Estimates from a network trained on simulations for real and hypothetical materials (not simulated directly)

Calculations on the In0.25Ga0.75As0.375P0.625/InP interface on In0.375Al0.625As(001) with ML-HSE06 + spin-orbit coupling (remark: this method failed a lab check) yield an Ev(In0.25Ga0.75As0.375P0.625) - Ev(InP) of 0.3 eV.

With ML-HSE06 + spin-orbit coupling, we obtain for the Zn0.375Cd0.625Se/In0.75Al0.25As0.9375Sb0.0625 interface on Zn0.375Cd0.625Se(001) (remark: this method failed a lab check) an Ev(Zn0.375Cd0.625Se) - Ev(In0.75Al0.25As0.9375Sb0.0625) of -0.8 eV.

With ML-HSE06 + spin-orbit coupling, we obtain for the Al0.875Ga0.125As/Al0.3125Ga0.6875As0.8125Sb0.1875 interface on GaAs(001) (remark: this method failed a lab check) an Ev(Al0.875Ga0.125As) - Ev(Al0.3125Ga0.6875As0.8125Sb0.1875) of -0.7 eV.

Calculations on the In0.5Ga0.5Sb/Hg0.25Mg0.75Se interface on Zn0.125Cd0.875Se(001) with ML-HSE06 + spin-orbit coupling (remark: this method failed a lab check) yield an Ev(In0.5Ga0.5Sb) - Ev(Hg0.25Mg0.75Se) of 2.0 eV.

Calculations on ZnS0.1875Te0.8125/InAs on GaSb(001) with ML-HSE06 + spin-orbit coupling (remark: this method failed a lab check) yield an Ev(ZnS0.1875Te0.8125) - Ev(InAs) of -0.1 eV.

Calculations on the In0.5625Al0.4375As0.3125P0.6875/InP interface on InP(110) with ML-HSE06 + spin-orbit coupling (remark: this method failed a lab check) yield an Ev(In0.5625Al0.4375As0.3125P0.6875) - Ev(InP) of 0.0 eV.

With ML-HSE06 + spin-orbit coupling, we obtain for AlN/In0.1875Al0.8125N on Al0.75Ga0.25N(10−10) (remark: this method failed a lab check) an Ev(AlN) - Ev(In0.1875Al0.8125N) of -0.5 eV.

With ML-HSE06 + spin-orbit coupling, we obtain for the Si/Mn interface on Si(001) (remark: this method failed a lab check) an Ev(Si) - Ev(Mn) of 0.1 eV.

With ML-HSE06 + spin-orbit coupling, we obtain for the In0.8125Ga0.1875As0.6875P0.3125/GaAs0.625Sb0.375 interface on InP(001) (remark: this method failed a lab check) an Ev(In0.8125Ga0.1875As0.6875P0.3125) - Ev(GaAs0.625Sb0.375) of -0.4 eV.

Calculations on In0.5625Al0.4375As0.625P0.375/In0.3125Ga0.6875As0.1875Sb0.8125 on InAs(001) with ML-HSE06 + spin-orbit coupling (remark: this method failed a lab check) yield an Ev(In0.5625Al0.4375As0.625P0.375) - Ev(In0.3125Ga0.6875As0.1875Sb0.8125) of -0.8 eV.

Calculations on AlAs0.6875P0.3125/In0.3125Ga0.6875As on InP(001) with ML-HSE06 + spin-orbit coupling (remark: this method failed a lab check) yield an Ev(AlAs0.6875P0.3125) - Ev(In0.3125Ga0.6875As) of -0.5 eV.

Calculations on the AlAs0.4375P0.5625/MgSe interface on In0.8125Al0.1875As(001) with ML-HSE06 + spin-orbit coupling (remark: this method failed a lab check) yield an Ev(AlAs0.4375P0.5625) - Ev(MgSe) of 1.4 eV.